Predictions of a model fitted to DFT for possibly hypothetical materials.

| Compound | Symmetry | Method | E_surf [J/m²] |
|---|---|---|---|
| triclinic BaAuHF6(110) slab | P-1 | ML-r2SCAN | 0.27 |